# Estimates from a network trained on simulations

Calculations on Ag2BeSiSe4 in Pmn21 with ML-r2SCAN+rVV10 shifted to the HSE06 gap yield an ideal solar cell efficiency η (thickness L = 0.5 μm, direct absorption) of 15 %.
Calculations on Be2Tl4SiPbS8 in Pm with ML-r2SCAN+rVV10 shifted to the HSE06 gap yield an ideal solar cell efficiency η (thickness L = 0.5 μm, direct absorption) of 12 %.
Calculations on ordered Ba0.5Sr0.5S in P4/mmm with ML-r2SCAN+rVV10 shifted to the HSE06 gap yield an ideal solar cell efficiency η (thickness L = 0.5 μm, direct absorption) of 2 %.
With ML-r2SCAN shifted to the HSE06 gap, we obtain for Li6Mg3As2O11 in Cm an ideal solar cell efficiency η (thickness L = 0.5 μm, direct absorption) of 0 %.